La₂MgIn (P4/mmm) was studied in ML-r²SCAN, where its largest principal plasma frequency equals 2.96 eV.
TaZn₁₆Pd₅Au₄ (C2/m) was studied in ML-r²SCAN, where its largest principal plasma frequency equals 5.10 eV.
Within ML-r²SCAN, Cu₂Au₂Ga (C2/c) is found to have a largest principal plasma frequency of 7.17 eV.
Within ML-r²SCAN, Ag₂SrIn (P4mm) is found to have a largest principal plasma frequency of 5.45 eV.
Tb₃Al₅ (P6₃/mmc) was studied in ML-r²SCAN, where its largest principal plasma frequency equals 2.97 eV.
Sc6Sb2AsSe3 (C2) was studied in ML-r²SCAN, where its largest principal plasma frequency equals 3.53 eV.
Within ML-r²SCAN, PtPd₄Ag (Pmmm) is found to have a largest principal plasma frequency of 5.74 eV.
GdPd₄As₂ (P4₂/mnm) was studied in ML-r²SCAN, where its largest principal plasma frequency equals 4.08 eV.
Within ML-r²SCAN, Ca3Hf6In3Ir4 (Cmcm) is found to have a largest principal plasma frequency of 3.01 eV.
Within ML-r²SCAN, La₈Y (I4/mmm) is found to have a largest principal plasma frequency of 3.62 eV.
Within ML-r²SCAN, Mg₃Ag₂Si (P4/mmm) is found to have a largest principal plasma frequency of 7.60 eV.
Within ML-r²SCAN, ScHfRhZn (P4mm) is found to have a largest principal plasma frequency of 4.34 eV.
Mg2Sc17Fe4Co2Au2 (P3m1) was studied in ML-r²SCAN, where its largest principal plasma frequency equals 1.52 eV.
Co₈Ge (R3̄) was studied in ML-r²SCAN, where its largest principal plasma frequency equals 5.31 eV.
Within ML-r²SCAN, Sc₈BaN₃Si₄ (R3̄m) is found to have a largest principal plasma frequency of 2.76 eV.
Within ML-r²SCAN, LiIr₄N₂ (R3̄m) is found to have a largest principal plasma frequency of 7.08 eV.
Within ML-r²SCAN, MoNi₂Rh₂ (C2/m) is found to have a largest principal plasma frequency of 4.56 eV.
Zr2Sc3 (R-3m) was studied in ML-r²SCAN, where its largest principal plasma frequency equals 3.04 eV.
Within ML-r²SCAN, Sc₆Te₃Ti₂S (C2/m) is found to have a largest principal plasma frequency of 1.88 eV.
Within ML-r²SCAN, Al₂NiZn₅ (I4/mmm) is found to have a largest principal plasma frequency of 7.75 eV.
CeClFe₂ (Cmcm) was studied in ML-r²SCAN, where its largest principal plasma frequency equals 2.25 eV.
La6AgGa (I4/mmm) was studied in ML-r²SCAN, where its largest principal plasma frequency equals 3.15 eV.
Within ML-r²SCAN, IrPd₈PtAu₆ (P4̄2m) is found to have a largest principal plasma frequency of 4.47 eV.
PtCu2Al4 (Pmm2) was studied in ML-r²SCAN, where its largest principal plasma frequency equals 6.55 eV.
Fe₁₆PtRh (I4/mmm) was studied in ML-r²SCAN, where its largest principal plasma frequency equals 5.28 eV.
Within ML-r²SCAN, Y₃Sc₅Ni₆ (P6/mmm) is found to have a largest principal plasma frequency of 2.85 eV.
Within ML-r²SCAN, Ba₃Mg₃PtAu₂ (P6̄2m) is found to have a largest principal plasma frequency of 3.53 eV.
Within ML-r²SCAN, LaRh₄B₄ (P4₂/n) is found to have a largest principal plasma frequency of 3.50 eV.
Ni₁₂Zn₃Al (P4/mmm) was studied in ML-r²SCAN, where its largest principal plasma frequency equals 4.91 eV.
Within ML-r²SCAN, NiSn14Si17 (Pm) is found to have a largest principal plasma frequency of 2.11 eV.
Sc₄WCu₂In (R3̄m) was studied in ML-r²SCAN, where its largest principal plasma frequency equals 3.27 eV.
Within ML-r2SCAN+rVV10, Sc₄TeP₄Se₃ (I4mm) is found to have a largest principal plasma frequency of 5.08 eV.